Estimates, from a fitted model

Columns: ML-estimated static dielectric constant ε(0); ML-estimated volume per atom [Å³]; ML-estimated high-frequency permittivity; ML-estimated incompressibility [GPa]
GeMgO7V2 is 7.0 12.69 3.3 90
Sr2Al5BrO9 is 9.0 14.27 2.8 100
PbZr0.61Ti0.39O3 is 230 13.73 5.7 100
Ho3Nb0.8Ta0.2O7 is 22.3 13.13 4.3 140
Al0.94In0.06P is 10.0 20.8 7.5 90
K2Mg(WO3)2 is 11.7 12.82 5.2 130
Ba2B5IO9 (Pnn2) is 7.7 14.22 2.9 52
Ce2H4O is 16.4 12.58 6.1 68
MgO5Zr2 is 13.7 12.48 3.9 160
LiMg0.9Zn0.1VO4 (No. 62) is 8.7 10.94 3.5 90
Li2Ca4Ta4Zn2O17 is 24.4 11.95 4.0 120
Ba2.9Sr0.1Ta2ZnO9 is 31.2 13.73 4.3 140
V2CoF12 is 5.8 13.11 2.7 18
Li16N8OTa2 is 12.6 9.64 4.3 79
PbTi0.52Sn0.48O3 (P4mm) is 797 13.16 6.1 110
KMoNaO4 is 6.1 16.24 2.8 35
BeHHoS5Si is 10.9 18.14 5.4 53
CuO6Ta2 is 28.4 11.36 5.1 200
TlBr0.9N0.1 is 26.0 32.5 5.6 18
PbSn0.7Ti0.3O3 is 328 13.44 5.8 110
FeF1.98Mo0.02 is 7.1 12.17 2.3 100
EuMg2NbO6 (I4/m) is 19.5 11.59 4.1 150
Tc2S1.75O5.25 is 9.5 14.09 6.0 62
Dy0.5Tm0.5AgTe2 is 17.5 28.8 10 46
Co4O15P2Pd2Sr2 is 8.9 12.65 4.0 80
selane is 4.65 17.22 3.3 7.9
Sr0.9Ca0.1Co0.92Al0.16Si1.92O6 is 8.2 11.88 2.9 110
Ag4CsI5 is 7.0 37.4 4.1 13
BaGeO5Sn is 12.2 14.57 3.4 100
C2GeMgO4 is 5.6 13.84 2.7 47
Cd0.9Ca0.1O is 17.9 13.59 4.9 130
GdO3Yb is 20.8 13.88 4.0 150